Machine-learning estimates, not calculations

According to ML-r2SCAN+rVV10, Ta$_{4}$AlC$_{3}$(0001) on LiI(110) (remark: this method failed a lab check: work of separation) has a work of separation (WoS) of 0.79 J m-2. According to ML-r2SCAN+rVV10, Fm-3m Ag(100) on I4/mmm Y2BiO2(103) has a work of separation (WoS) of 1.28 J m-2. At the ML-r2SCAN+rVV10 level, SrTl(110) on ScRh$_{3}$(100) shows a work of separation (WoS) of 2.9 J m-2. According to ML-r2SCAN+rVV10, Cu$_{3}$NbS$_{4}$(110) on NaCl(100) has a work of separation (WoS) of 0.4 J m-2. According to ML-r2SCAN+rVV10, I4/m Ti4O5(101) on P63/mmc BaAgP(0001) (remark: this method failed a lab check: work of separation) has a work of separation (WoS) of 0.81 J m-2. At the ML-r2SCAN+rVV10 level, CuRhO$_{2}$(10-14) on TiO$_{2}$(110) (P4$_{2}$/mnm) shows a work of separation (WoS) of 2.36 J m-2. According to ML-r2SCAN+rVV10, the Ce(001)/bixbyite-type Sc$_{2}$O$_{3}$(110) interface (remark: this method failed a lab check: a work of adhesion's change between two substrates) has an interfacial cleavage energy of 1.41 J m-2. According to ML-r2SCAN+rVV10, Pm-3m TbZn(111) on P63mc CdSe(0001)B (remark: this method failed a lab check: work of separation) has a work of separation (WoS) of 2.46 J m-2. At the ML-r2SCAN+rVV10 level, TiTe$_{2}$(0001) on SrTl(111) shows a work of separation (WoS) of 1.03 J m-2. According to ML-r2SCAN+rVV10, AlB2-type YSi$_{2}$(10-10) on ScSb(100) has a work of separation (WoS) of 1.15 J m-2. At the ML-r2SCAN+rVV10 level, TiN(001) on Ta-ended Ta2B(001) (CuAl2 structure) (remark: this method has passed no lab check, and failed one on pairs that react) shows an interfacial cleavage energy of 3.8 J m-2. According to ML-r2SCAN+rVV10, Nb$_{4}$N$_{5}$(001) on Mo$_{2}$C(111) has a work of separation (WoS) of 3.65 J m-2. At the ML-r2SCAN+rVV10 level, Cmcm TaB(111) on R3m GeTe(11-20) (remark: this method failed a lab check: work of separation) shows a work of separation (WoS) of 2.05 J m-2. According to ML-r2SCAN+rVV10, Fd-3m LaRu2(100) on Pm-3m BaNbO3(100) has a work of separation (WoS) of 2.18 J m-2. At the ML-r2SCAN+rVV10 level, Fd-3m ZnAl2O4(100) on F-43m BN(100) shows a work of separation (WoS) of 3.49 J m-2. At the ML-r2SCAN+rVV10 level, V(111) on LaGaO$_{3}$(110) (remark: this method failed a lab check: work of separation) shows a work of separation (WoS) of 2.51 J m-2. At the ML-r2SCAN+rVV10 level, NdTe(100) on Nb$_{3}$B$_{2}$(100) shows a work of separation (WoS) of 2.16 J m-2. At the ML-r2SCAN+rVV10 level, RuO$_{2}$(101) on SrPd$_{2}$(100) shows a work of separation (WoS) of 1.95 J m-2. According to ML-r2SCAN+rVV10, P42/mnm IrO2(101) on P63/mmc ZrNi3(10-10) has a work of separation (WoS) of 4.23 J m-2. At the ML-r2SCAN+rVV10 level, the Fe(110)/HfO$_{2}$(100) (polar orthorhombic hafnia type) interface (remark: this method failed a lab check: a work of adhesion's change between two substrates) shows an interfacial cleavage energy of 1.76 J m-2. At the ML-r2SCAN+rVV10 level, Nb$_{6}$C$_{5}$(110) on MnAs(10-11) shows a work of separation (WoS) of 2.76 J m-2. At the ML-r2SCAN+rVV10 level, Nb$_{4}$O$_{5}$(101) on Y$_{5}$Ge$_{3}$(10-10) shows a work of separation (WoS) of 3.26 J m-2. At the ML-r2SCAN+rVV10 level, Ni$_{3}$Si(110) on Ir$_{3}$Ge$_{7}$(110) shows a work of separation (WoS) of 3.66 J m-2. At the ML-r2SCAN+rVV10 level, Fm-3m TiC(100) on P-3m1 SrMg2As2(10-11) (remark: this method failed a lab check: work of separation) shows a work of separation (WoS) of 0.7 J m-2. At the ML-r2SCAN+rVV10 level, CaZnF$_{4}$(101) on orthorhombic BiVO$_{4}$(001) shows a work of separation (WoS) of 0.92 J m-2. At the ML-r2SCAN+rVV10 level, Fm-3m ScSb(100) on Fm-3m CoSi2(110) shows a work of separation (WoS) of 1.81 J m-2. At the ML-r2SCAN+rVV10 level, rhombohedral Al$_{2}$O$_{3}$(01-12) on BaMg$_{2}$P$_{2}$(10-11) shows a work of separation (WoS) of 0.84 J m-2. According to ML-r2SCAN+rVV10, ScSe(100) on Cu$_{2}$HgSiTe$_{4}$(001) (remark: this method failed a lab check: work of separation) has a work of separation (WoS) of 0.52 J m-2. According to ML-r2SCAN+rVV10, CoSn$_{2}$(110) on PdTe$_{2}$(0001) has a work of separation (WoS) of 1.17 J m-2. At the ML-r2SCAN+rVV10 level, Pm-3m VIr3(111) on P-31m Ta2N(0001) shows a work of separation (WoS) of 6.2 J m-2. According to ML-r2SCAN+rVV10, PrOCl(001) on BeO$_{2}$H$_{2}$(001) has a work of separation (WoS) of 0.39 J m-2. According to ML-r2SCAN+rVV10, Co$_{3}$O$_{4}$(110) on GaAs(110) has a work of separation (WoS) of 1.44 J m-2.